Values estimated by a neural network for materials that may not exist (not first-principles results):

We ran ML-r2SCAN+U and HSE06 on KNiAsF6 [P3] and found that its electronic permittivity is 2.22.
When a P self-interstitial (P_i) in Sr3In2P4 [C2/c] is calculated with ML-HSE06 (remark: further charges may be stable), the transition level above valence band (0/-1) is 0.75 eV.
When Y2Au4ZnSi3 [P-4m2] is calculated with ML-r2SCAN, the plasma frequency is 4.79 eV.
When PbCoHBP2O9 [P-1] is calculated with ML-r2SCAN+U (remark: without LO-TO splitting), the highest zone-center phonon frequency is 2927 cm-1.
We ran ML-r2SCAN+rVV10 on orthorhombic CuTe (001) on cubic InAs (110) (remark: this method failed a lab check) and found that its work of separation is 0.24 J/m².
When a-Si0.46Mg0.33P0.21O1.78 is calculated with ML-r2SCAN with HSE06's shift (remark: a learned potential made the glass; this method failed a lab check), the predicted Tauc gap is 6.71 eV.
When single-layer WSi2N4 contacted by Sn (101) is calculated with ML-r2SCAN+rVV10, the unrelaxed work of separation is 0.29 J/m².
When a film of hexagonal Hf (10-11) on cubic GaSb (100) is calculated with ML-r2SCAN+rVV10 with HSE06 band edges (remark: this method failed a lab check), the electron barrier is 0.53 eV.
We ran ML-HSE06 on B4SO8 [C2/c] and found that its electronic permittivity is 2.97.
When Li (110) in contact with Co2Si-structured Ni2Si (210) is calculated with ML-r2SCAN+rVV10 (remark: this method failed a lab check), the work of separation is 2.40 J/m².
We ran ML-r2SCAN+U on FrCsCr2Mo2O10 [P21/c] and found that its shear modulus is 21.0 GPa.
When CsAuC2 [P4/mmm] is calculated with ML-r2SCAN, the electronic permittivity is 3.77.
We ran ML-r2SCAN on VCr2Mn3 [P4/mmm] and found that its plasma frequency is 4.47 eV.
We ran ML-r2SCAN+rVV10 on Tl3LaBr6 [C2] and found that its mean electron effective mass is 3.2 m_e.
When a-Se0.58Si0.22As0.2 is calculated with ML-r2SCAN+D3 (remark: a learned potential made the glass), the predicted gap without tail states is 2.09 eV.
When Cu3Au (111) in contact with Sr-terminated orthorhombic perovskite-structured SrHfO3 (101) is calculated with ML-r2SCAN+rVV10 (remark: this method failed a lab check), the work of separation is 1.02 J/m².